ML-r²SCAN predicts that Ca8CuMg2 [C2/m, #12] has a heat of formation of 0.0 eV/atom.
ML-HSE gives F vacancy in KCaF3 [Pnma] (remark: further charges may be stable) a (-1/0) CTL above the VBM of 8.5 eV.
ML-r2SCAN with HSE06 band edges gives As substituting for Sr (AsSr) in Sr4Al2O7 [P21/c, #14] (in the growth regime where the defect forms most readily) (remark: further charges may be stable) a defect formation energy with EF halfway between the VBM and CBM of 2.0 eV.
ML-r²SCAN gives a neutral O vacancy defect (VO) in Ca5Mn3Si4O16 [P-1, #2] (O-rich regime) a formation enthalpy of 5.7 eV.
ML-r²SCAN gives a CaTa electrode on a-SiO2 (remark: a learned potential made the glass; this method failed a lab check) a gate electrode EWF of 3.0 eV.
ML-r²SCAN gives Nb2Mo2Se [C2/m, #12] an estimated band gap Eg of 0.0 eV.
ML-r²SCAN gives the (0001) face of YCr6Si6 [P6/mmm, #191] a work function φ of 4.4 eV.
ML-r²SCAN predicts that Ni2Y3 [P63/mmc, #194] has an ωp of 2.6 eV.
an ML model of a dielectric-dependent hybrid+SOC predicts that K0.5Na0.5TaO3/YInO3 on LaInO3(001) (remark: this method failed a lab check) has a VBO (K0.5Na0.5TaO3 relative to YInO3) of 0.0 eV.
ML-r2SCAN+rVV10 predicts that amorphous Ga18.1In18.1Zr3.1O60.6 (remark: a learned potential made the glass) has a gravimetric density of 6.1 g/cm3.
ML-r2SCAN+rVV10 predicts that amorphous Al18.8In9.6Ge4.8W3.7O63.2 (remark: a learned potential made the glass) has a gravimetric density of 4.9 g/cm3.
ML-r2SCAN+rVV10 with HSE06 band edges predicts that R-3m NaHoS2(10-14)/P21/c lanthanum oxyorthosilicate (10-1) (remark: 4f levels left out) has a VBO (NaHoS2 relative to La2SiO5) of 1.7 eV.